Read every value below as a machine-learned estimate of what the stated method would give, not as a calculation or measurement. Some random noise has been added.

The ML-HSE functional places the pair binding energy (neutral charge states, negative if unbound) for a pair of adjacent defects in single-layer MoTe2 comprising Sb on the Te sublattice and Cd on the Te sublattice at 1.7 eV.
Here the E_b for neutral defects (positive means attraction) for a pair made of C at the Zn position and Sr at the Zn position in zinc-blende ZnSe (F-43m, No. 216) is given by ML-HSE as 0.9 eV.
According to ML-HSE, the pairing energy for neutral defects (positive means attraction) for Se on As's site next to interstitial Ag in zinc-blende AlAs (F-43m) equals about 0.0 eV.
Question: For an added H atom on top of the layer in the first coordination shell of the Mo adatom in single-layer WSe2, what is the pair binding energy (neutral charge states, negative if unbound) in ML-HSE? Answer: about 0.8 eV.
Evaluating the binding energy (positive if they attract) (between neutral defects) for a Be-site vacancy neighboring a Mo interstitial in wurtzite BeO (P63mc) with ML-HSE gives about 12.45 eV.
Estimated binding energy (positive if they attract) (between neutral defects) for the carbon-tin pair (C_i–Sn_Sc) in C-type O3Sc2 (ML-HSE): 2.62 eV.
Estimated binding energy E_b for neutral defects (positive if bound) for Pt on Al's site next to interstitial vanadium in theta-Al2O3 (C2/m) (ML-HSE): 4.21 eV.
The predicted complex binding energy for neutral pair from neutral constituents (positive = bound) for Br on O's site next to interstitial C in rhombohedral LaAlO3 (R-3c), using ML-HSE, is 2.2 eV.
For a system consisting of single-layer WSe2 containing Bi substituting for Se and Br at a site normally held by Se as nearest neighbours, the ML-HSE defect binding energy (pair and separate parts all uncharged, positive means bound) is about 1.32 eV.
Applied to the (Fe$_\text{i}$ + O$_\text{Se}$) complex in cubic ZnSe, ML-HSE gives the pairing energy (neutral pair from neutral constituents, positive = bound) as 1.1 eV.
Using ML-HSE, we find that the pair binding energy (energy released on pairing) for neutral pair from neutral constituents for Nb on W's site next to Ni on W's site in 2H-WSe2 (P63/mmc) is about 0.2 eV.
ML-HSE puts the Eb (isolated defects minus complex) for neutral defects for the titanium-scandium pair (Ti_In–Sc_i) in cubic In2O3 at about -0.40 eV.
The ML-HSE prediction for the binding energy E$_{b}$ (positive if bound) for neutral defects of the Nb-C pair (Nb$_\text{Mg}$–C$_\text{i}$) in MgO (Fm$\bar{3}$m) is 5.71 eV.
Entry for the complex formed by an Au interstitial and a Cl interstitial in α-quartz GeO2: ML-HSE E_bind (energy cost of separating the pair) for neutral defects = about 1.93 eV.
